Approximate values: calculated results with some random noise added.

With approximate dielectric-dependent hybrid + SOC, the valence band offset (first layer relative to the second layer) for the β-In0.25Ga1.75O3/β-AlIn0.5Ga0.5O3 heterojunction, coherently strained to (−201)-oriented β-Ga2O3 (remark: this method failed a lab check: barrier for holes) is about -0.3 eV.
[approximate r2SCAN meta-GGA] The max. ETS over solute jumps for F migration by the vacancy mechanism in GeO2 (P3121, α-quartz, on O's site, paired with a vacancy of O, charge +1) is 2.18 eV.
Modelling interstitial F at the GaP/Si(001) interface (sheet concentration of 0.84×10¹⁴ atoms/cm²) with approximate r2SCAN meta-GGA, one finds that the interface segregation energy E_seg with respect to bulk Si is about -0.47 eV.
In the approximate r2SCAN meta-GGA description of Li in Pd at 800 K, the minimum segregation energy is about -0.11 eV.
We consider the N-Sc pair (N_O–Sc_Hf) in monoclinic HZO (Pc, ordered alloy), for which the approximate PBE0 E_bind (energy cost of separating the pair) for N_O• + Sc_Hf′ → (N_O–Sc_Hf)× is about 0.7 eV.
Estimated energy for Ge-site substitution in the Si0.25Ge0.75 interior with respect to the main interfacial site for substitutional S on Ge or Si sites at the Ge/Si0.25Ge0.75(001) interface (sheet concentration of 1.59×10¹⁴ atoms/cm²) (remark: the alloy is an ordered stand-in) (approximate HSE06 hybrid DFT): about 0.0 eV.
This section concerns a MoIr/InP (100) stack (remark: this method failed its lab check), whose n-SBH in approximate r2SCAN with HSE06 band edges is 0.3 eV.
Approximate r2SCAN meta-GGA | the O-vacancy pair (O_S–Vac_Mo) in 2H-molybdenum disulfide | lowest energy found at a separation of 4.61 Å relative to the nearest-neighbor pair (charge state 0) | 0.5 eV
The work of separation obtained with approximate r2SCAN+rVV10 for Mo(110) on ZrN(001) (rock salt structure) is about 2.55 J/m².
Approximate PBE0 puts the E_bind (energy cost of separating the pair) for Al_Hf′ + Al_Hf′ → (Al_Hf–Al_Hf)′′ for the Al-Al pair (Al_Hf–Al_Hf) in polar orthorhombic hafnium oxide (Pca2_1) at 0.40 eV.
When gallium replacing silicon at site 2 (surrounded by 2 Ge and 2 Si) in atomic layer 2 of sample 1 of an amorphous Ni0.50(Si,Ge)0.50 contact on Si0.5Ge0.5 is treated with approximate r2SCAN (Ansatz, on VASP's structure), the dopant segregation energy referenced to the bulk is -0.39 eV.
